Estimates for ideal, clean interfaces

hexagonal Ru (0001) grown on 1:2 ordered perovskite Ba3MgNb2O9 (11-20) was studied in estimated r2SCAN+rVV10 (remark: this method failed a lab check: work of separation), where its work of separation equals 1.47 J m-2.
Within estimated r2SCAN+rVV10, cubic SrTl (110) grown on antiperovskite K3AuO (110) (remark: this method failed a lab check: work of separation) is found to have a work of separation of 0.86 J m-2.
Within estimated r2SCAN+rVV10, Pbcn MgTe2O5(001) on Pca21 HfO2(110) is found to have a work of separation of 0.99 J m-2.
tetragonal BAsO4 (100) grown on cubic Li2AgSb (110) was studied in estimated r2SCAN+rVV10, where its work of separation equals 1.07 J m-2.
AgMg (110)/KBr (110) (rock salt structure) was studied in estimated r2SCAN+rVV10 (remark: this method failed a lab check: a work of adhesion's change between two substrates), where its work of separation equals 0.33 J m-2.
cubic RuAl (100) grown on hexagonal PtSn (10-11) was studied in estimated r2SCAN+rVV10, where its work of separation equals 4.49 J m-2.
Within estimated r2SCAN+rVV10, Ca (111)/N-terminated Ta2N (−12−11) (ε-Fe2N structure) (remark: this method has passed no lab check, and failed one on pairs that react) is found to have a work of separation of 1.99 J m-2.
Within estimated r2SCAN+rVV10, L12 NbRh3 (110) grown on tetragonal MnIr (112) is found to have a work of separation of 5.7 J m-2.
P63/mmc Be(0001) on P-31m Ta2N(11-2-1) was studied in estimated r2SCAN+rVV10, where its work of separation equals 3.79 J m-2.
Fd-3m LuIr2(110) on F-43m AlP(110) was studied in estimated r2SCAN+rVV10 (remark: this method failed a lab check: work of separation), where its work of separation equals 3.18 J m-2.
Cu3Au (111)/Mo-terminated MoB2 (0001) (rhombohedral MoB2 structure) was studied in estimated r2SCAN+rVV10 (remark: this method has passed no lab check, and failed one on pairs that react), where its work of separation equals 3.82 J m-2.
Within estimated r2SCAN+rVV10, tetragonal Ba2Nb5O9 (001) grown on fcc Al (100) is found to have a work of separation of 1.25 J m-2.
cubic Mo3Si (100) grown on orthorhombic BaBr2 (100) was studied in estimated r2SCAN+rVV10 (remark: this method failed a lab check: work of separation), where its work of separation equals 0.9 J m-2.
hexagonal Nb3S4 (11-20) grown on tetragonal SnO2 (110) was studied in estimated r2SCAN+rVV10 (remark: this method failed a lab check: work of separation), where its work of separation equals 0.61 J m-2.
Within estimated r2SCAN+rVV10, trigonal Ta2C (01-11) grown on orthorhombic FeAl6 (001) is found to have a work of separation of 3.12 J m-2.
Within estimated r2SCAN+rVV10, cubic TbNiSb (100) grown on cubic Hg3S2Cl2 (100) is found to have a work of separation of 1.69 J m-2.